Neural-network predictions.

Calculations on Zr<sub>2</sub>Ag<sub>3</sub>Y<sub>2</sub> (Cmmm, #65) with ML-r2SCAN meta-GGA yield a minimum principal-axis bare plasma energy ħω_p,min of 2.41 eV. With ML-r2SCAN meta-GGA, we obtain for CaAuGe<sub>2</sub> (Pnma, #62) a minimum principal-axis bare plasma energy ħω_p,min of 2.29 eV. Calculations on Ni6FeAs (P4/mmm) with ML-r2SCAN meta-GGA yield a minimum principal-axis bare plasma energy ħω_p,min of 3.24 eV. With ML-r2SCAN meta-GGA, we obtain for AuCuPtMg (I-4m2, #119) a minimum principal-axis bare plasma energy ħω_p,min of 6.40 eV. With ML-r2SCAN meta-GGA, we obtain for Au<sub>3</sub>ZnSr<sub>2</sub> (Pmm2, #25) a minimum principal-axis bare plasma energy ħω_p,min of 4.54 eV. With ML-r2SCAN meta-GGA, we obtain for LiNiMo<sub>2</sub> (Fmmm, #69) a minimum principal-axis bare plasma energy ħω_p,min of 3.63 eV. Calculations on ordered BaGe<sub>3.5</sub>Si<sub>0.5</sub> (P-4m2, #115) with ML-r2SCAN meta-GGA yield a minimum principal-axis bare plasma energy ħω_p,min of 1.48 eV. With ML-r2SCAN meta-GGA, we obtain for NiHf<sub>2</sub>Ge<sub>2</sub> (Cmcm, #63) a minimum principal-axis bare plasma energy ħω_p,min of 2.57 eV. Calculations on Au<sub>2</sub>SnCu<sub>2</sub>Ta (P4/n, #85) with ML-r2SCAN meta-GGA yield a minimum principal-axis bare plasma energy ħω_p,min of 3.39 eV. With ML-r2SCAN meta-GGA, we obtain for Sn<sub>3</sub>RuBa<sub>3</sub> (Cmcm, #63) a minimum principal-axis bare plasma energy ħω_p,min of 1.06 eV. Calculations on Pd6InTe (P4/mmm) with ML-r2SCAN meta-GGA yield a minimum principal-axis bare plasma energy ħω_p,min of 2.96 eV. Calculations on La2Ge2In15 (R-3m) with ML-r2SCAN meta-GGA yield a minimum principal-axis bare plasma energy ħω_p,min of 3.83 eV. Calculations on Ga<sub>4</sub>Ag<sub>2</sub>Ba<sub>3</sub> (C2/m, #12) with ML-r2SCAN meta-GGA yield a minimum principal-axis bare plasma energy ħω_p,min of 1.76 eV. Calculations on Au<sub>7</sub>Ag<sub>2</sub>Ni<sub>5</sub>Zn<sub>4</sub>Y<sub>2</sub> (Pmmm, #47) with ML-r2SCAN meta-GGA yield a minimum principal-axis bare plasma energy ħω_p,min of 3.66 eV. Calculations on Au<sub>3</sub>RhSb<sub>2</sub> (P1, #1) with ML-r2SCAN+rVV10 yield a minimum principal-axis bare plasma energy ħω_p,min of 3.21 eV. Calculations on In<sub>6</sub>RhCa<sub>2</sub> (P-3m1, #164) with ML-r2SCAN+rVV10 yield a minimum principal-axis bare plasma energy ħω_p,min of 4.20 eV.